The following values are all machine-learning estimates of the named functional's results, rather than calculations or measurements. Some random noise has been added.

For a system consisting of interstitial Nb directly beside substitutional Mo on the Cd site in CdTe, the estimated HSE06 binding energy (drop in energy from two distant neutral defects to one neutral pair) is 2.42 eV.
This section concerns the nearest-neighbour pair of interstitial Mo and Zr on the Al sublattice in AlN, whose neutral-pair binding energy in estimated HSE06 is 0.9 eV.
Evaluating the defect-pair binding energy (all species neutral, positive for attraction) for the Li_i defect paired with an extra Na atom between lattice sites at nearest-neighbour distance in ZnTe with estimated HSE06 gives 1.29 eV.
Here the neutral binding energy (referenced to the two isolated neutral defects, positive if pairing is favoured) for monolayer MoSe2 with Y substituting for Mo sitting right next to Sr at a site normally held by Mo is given by estimated HSE06 as 0.1 eV.
The short answer is that the estimated HSE06 pair binding strength (energy by which the neutral pair lies below its separate neutral constituents) for a pair of adjacent defects in monolayer MoSe2 comprising an adsorbed Ni atom and one O atom in place of a host Se atom is about 0.25 eV.
According to estimated HSE06, the defect-pair binding energy for the C_O substitutional defect and an interstitial Li atom in adjacent positions in the GeO2 (P42/mnm) lattice (remark: all defects neutral) equals 1.8 eV.
At the estimated HSE06 level, the complex binding energy (sum of the two neutral formation energies minus that of the neutral pair) for bixbyite Sc2O3 containing the Cu interstitial and a single Pd atom replacing Sc as nearest neighbours is 2.5 eV.
The pair binding energy (neutral charge states, negative if unbound) obtained with estimated HSE06 for one C atom in place of a host O atom directly beside the Hf interstitial in cuprite Cu2O is about 1.8 eV.
The table lists the estimated HSE06 pair dissociation energy (energy needed to split the neutral pair into isolated neutral defects) for one H atom in place of a host Se atom as a nearest neighbour of Zn occupying one Mo site in monolayer MoSe2 as about 1.3 eV.
The short answer is that the estimated HSE06 neutral binding energy (referenced to the two isolated neutral defects, positive if pairing is favoured) for interstitial Nb in the first coordination shell of an interstitial Cu atom in GaN (P63mc) is 1.1 eV.
The pair binding energy (neutral charge states, negative if unbound) that estimated HSE06 assigns to the first-neighbour pair formed by Al at an interstitial site and a single W atom replacing Ga in GaP is 1.5 eV.
With the estimated HSE06 functional, the defect-defect binding energy for an interstitial N atom adjacent to the C interstitial in CaF2 (Fm-3m) (remark: all defects neutral) works out to 5.7 eV.
Within estimated HSE06, the defect-pair binding energy for Zr substituting for Mg with Te on the O sublattice as its nearest neighbour in rock-salt MgO (remark: all defects neutral) comes to -0.5 eV.
System: bixbyite Y2O3 with the N interstitial sitting right next to one Ru atom in an interstitial position; functional: estimated HSE06; pair binding energy (energy of the isolated neutral defects minus that of the neutral pair): 4.57 eV.
Result for one Ti atom in an interstitial position and a single Nb interstitial in adjacent positions in the ZrO2 lattice (remark: all defects neutral), estimated HSE06 level, pairwise binding energy: -0.1 eV.
